Rough figures, taken from calculations and perturbed at random

* baddeleyite-type HfO2, substitutional Mg on the Hf site next to substitutional W on the Hf site (Mg_{Hf}–W_{Hf}): approximate HSE06 binding energy E_b ((Mg_{Hf}–W_{Hf})^{0} from Mg_{Hf}^{2-} + W_{Hf}^{2+}, > 0 is attractive) 1.17 eV
* 4H-CSi (P6_3mc, #186), substitutional B on the C site next to substitutional P on the C site (B_{C}–P_{C}): approximate HSE06 binding energy E_b ((B_{C}–P_{C})^{1+} from B_{C}^{0} + P_{C}^{1+}, > 0 is attractive) 0.35 eV